{"compound": "Au₃Ga(101̄3) surface", "space_group": "P6₃/mmc", "method": "ML-r2SCAN", "surface formation energy [J/m^2]": 0.74}